{"compound": "Fm-3m Au(111) on Fm-3m Rb2Te(111), fit 2", "method": "ML-r2SCAN+rVV10 with HSE06 band edges", "remark": "this method failed a lab check", "electron barrier [eV]": 1.17}
{"compound": "Si19Te8", "space_group": "R3c, rhombohedral", "system": "Mn-on-Te substitution", "method": "an ML model of the study of a defect (r2SCAN, against HSE06's band edges)", "remark": "further charges may be stable", "defect's formation energy in mid-gap, under the growth that favours it [eV]": 2.13}
{"compound": "indium aluminum titanium oxide (InAl2TiO6)", "space_group": "Pna2_1, orthorhombic", "method": "ML-r2SCAN", "electronic permittivity by r2SCAN": 4.11}
{"compound": "Fe4GaS8", "space_group": "F-43m", "method": "ML-r2SCAN", "estimated band gap [eV]": 0.00}